Machine-learning estimates, not calculations

{"compound": "R-3m Sr3P2O8(01-12) on C2/c Nb2O5(100)", "method": "estimated r²SCAN+rVV10", "work of separation per unit area [J/m2]": 0.91}
{"compound": "A15 Cr3Si(111)/L12 VIr3(111) interface", "method": "estimated r²SCAN+rVV10", "work of separation per unit area [J/m2]": 5.18}